ML-r²SCAN predicts that tetragonal Zr2SiSn2O10 (P42/mnm, tetragonal) has an energy separation between the two lowest conduction bands of 0.50 eV.